# Neural-network predictions for known or invented materials

crystal, space group, system, functional, ionization energy [eV]
Ca2Sc2O5, P-3m1, "(10-10) surface, from the bulk band edges", ML-HSE06, 5.43
rhombohedral Bi₃Mg₂Nb₃O₁₄, "R-3m, rhombohedral", "(0001)-oriented surface, from the bulk band edges", ML-HSE06, 6.15
trigonal Ca₃Sb₂, "P-3m1, trigonal", "(0001)-oriented surface, from the bulk band edges", ML-r2SCAN+rVV10, 2.98
CoAl2O4, C2/c, "(100) surface, from the bulk band edges", ML-r2SCAN+U, 5.49
tetragonal LiTl₂AgS₄, "I-4, tetragonal", "(101)-oriented surface, from the bulk band edges", ML-r2SCAN+rVV10, 5.90
BGaP2, Pmc21, "(010) surface, from the bulk band edges", ML-r2SCAN, 5.10
ZnTa2O6, C2/m, "(201) surface, from the bulk band edges", ML-HSE06, 8.92
monoclinic CuWO₄, "P2/c, monoclinic", "(011)-oriented surface, from the bulk band edges", ML-HSE06, 7.74